Output of a DFT surrogate for known or invented materials:

At the ML-HSE06+D3 level, the silver niobium molybdenum selenide AgNbMoSe4 [P2/m] shows a predicted energy band gap of 0.27 eV.
According to ML-HSE06 hybrid DFT, Cd2LuIn5O10F2 [I212121] has a predicted energy band gap of 2.42 eV.
At the ML-HSE06 hybrid DFT level, the calcium niobium oxide CaNbO4 [P-1] shows a predicted energy band gap of 4.81 eV.
According to ML-HSE06 hybrid DFT, the tantalum tungsten molybdenum oxide Ta2WMo2O14 [Pmn2_1] has a predicted energy band gap of 3.10 eV.